Surrogate-model predictions

surrogate HSE06 hybrid DFT run on 4H-carborundum, Mg_Si-F_C complex (remark: shallow levels aren't counted) finished: (0/1−) acceptor level above the valence band = 1.88 eV